According to ML-r²SCAN+rVV10, the sodium lithium uranium sulfide NaLiUS₃ (space group P2₁/m) has a shear modulus of 21.3 GPa.